Estimates from a network trained on simulations for known or invented materials (not simulated directly).

When Zr14Zn7AgPt5W7 (C2, #5) is calculated with ML-r2SCAN, the modulus of rigidity (G) is 63 GPa. We ran ML-r2SCAN on WMn2Ge2 (I4mm, #107) and found that its modulus of rigidity (G) is 78 GPa.